Machine-learning estimates for possibly hypothetical materials (not simulated directly):

* MoCdTeO6 (2L): ML-r2SCAN+rVV10 (remark: this method failed a lab check) ideal work of separation 0.552 J/m²
* bilayer Nb2GaS2 in the 1T phase: ML-r2SCAN+rVV10 (remark: this method failed a lab check) ideal work of separation 0.418 J/m²
* bilayer PdI2O6: ML-r2SCAN+rVV10 (remark: this method failed a lab check) ideal work of separation 0.803 J/m²
* CaSeTe3 (2L): ML-r2SCAN+rVV10 (remark: this method failed a lab check) ideal work of separation 0.347 J/m²
* bilayer Hf3Se2: ML-r2SCAN+rVV10 (remark: this method failed a lab check) ideal work of separation 0.502 J/m²
* GeSb2Te4 (2L): ML-r2SCAN+rVV10 (remark: this method failed a lab check) ideal work of separation 0.328 J/m²
* V2PtS6 (2L): ML-r2SCAN+rVV10 (remark: this method failed a lab check) ideal work of separation 0.363 J/m²
* CoSiTe3 (2L): ML-r2SCAN+rVV10 (remark: this method failed a lab check) ideal work of separation 0.322 J/m²
* Ta3IrSe8 (2L): ML-r2SCAN+rVV10 (remark: this method failed a lab check) ideal work of separation 0.342 J/m²
* Sb2BiS2 (2L): ML-r2SCAN+rVV10 (remark: this method failed a lab check) ideal work of separation 0.369 J/m²
* bilayer MnTe2: ML-r2SCAN+rVV10 (remark: this method failed a lab check) ideal work of separation 0.384 J/m²
* bilayer LaAgP2Se6: ML-r2SCAN+rVV10 (remark: this method failed a lab check) ideal work of separation 0.261 J/m²